Approximate values: calculated results with some random noise added.

For Ga-vacancy-assisted migration of Ga-site Mg in gallium phosphide (GaP) (F-43m, #216, zinc-blende, -4 charge state) (remark: The guest and the vacancy have formal charges of one sign, so they may repel, and be kept together only by the definition; In r2SCAN a form with the empty site further from the guest, or the host further rearranged, lies up to 0.3 eV below the lowest compact form; The r2SCAN search in 216 sites also met a path whose top is at only about 1.8 eV), we find the approximate HSE06 energy at the top of the highest solute-atom jump to be 1.36 eV.
The approximate HSE06 functional places the energy at the top of the highest solute-atom jump for Mg-vacancy-assisted migration of Mg-site Ti in magnesium oxide (MgO) (Fm-3m, #225, rock-salt, neutral) at 3.01 eV.
The energy at the top of the highest solute-atom jump that approximate r2SCAN assigns to Ga migration by the vacancy mechanism in CoSi2 (Fm-3m, fluorite-type, on Co's site, paired with a vacancy of Co) is about 2.9 eV.
Note that the approximate r2SCAN energy at the top of the highest solute-atom jump for C migration by the vacancy mechanism in Y2O3 (Ia-3, bixbyite, on O's site, paired with a vacancy of O, charge 0) is 2.10 eV.
Going by approximate HSE06, the energy at the top of the highest solute-atom jump for O-vacancy-assisted migration of O-site Cl in magnesium oxide (MgO) (Fm-3m, #225, rock-salt, +1 charge state) (remark: At the highest saddle the closed shell isn't the lowest electronic state) should be 4.87 eV.
For reference, the approximate r2SCAN energy at the top of the highest solute-atom jump for P-vacancy-assisted migration of P-site Se in indium phosphide (InP) (F-43m, #216, zinc-blende, neutral) is about 1.7 eV.
Applied to O-vacancy-assisted migration of O-site S in tin dioxide (SnO2) (P4_2/mnm, #136, rutile, +2 charge state), approximate r2SCAN gives the energy at the top of the highest solute-atom jump as 1.91 eV.
The energy at the top of the highest solute-atom jump that approximate r2SCAN assigns to O-vacancy-assisted migration of O-site C in lithium tantalate (LiTaO3) (R3c, #161, rhombohedral, neutral) (remark: The lowest form's or the saddle's largest moves, in the smaller cell and then in HSE06, add up to over 0.8 Å, so HSE06's value is less sure) is about 1.85 eV.
With approximate HSE06, the energy at the top of the highest solute-atom jump for As-vacancy-assisted migration of As-site Te in boron arsenide (BAs) (F-43m, #216, zinc-blende, -2 charge state) (remark: In r2SCAN the search met a form with two or more host atoms on other elements' sites, 8.0 eV under the path's top; The r2SCAN search in 64 sites also met a path whose top is at only about 7.8 eV; The program warned of excitonic_instability at the lowest form or on the highest hop, so an electronic state may not be the lowest) is about 7.52 eV.
Modelling Zr migration by the vacancy mechanism in Sc2O3 (Ia-3, bixbyite, on Sc's site, paired with a vacancy of Sc, charge -2) with approximate HSE06, one finds that the energy at the top of the highest solute-atom jump is 2.72 eV.
For Be-vacancy-assisted migration of Be-site Cd in beryllium oxide (BeO) (P6_3mc, #186, wurtzite, -2 charge state), the energy at the top of the highest solute-atom jump expected from approximate r2SCAN is 0.74 eV.
Estimated energy at the top of the highest solute-atom jump for As-vacancy-assisted migration of As-site Se in aluminum arsenide (AlAs) (F-43m, #216, zinc-blende, -2 charge state) (approximate r2SCAN): about 2.5 eV.
Evaluating the energy at the top of the highest solute-atom jump for Ni-vacancy-assisted migration of Ni-site Cr in nickel monosilicide (NiSi) (Pnma, #62, orthorhombic) with approximate r2SCAN gives 1.7 eV.
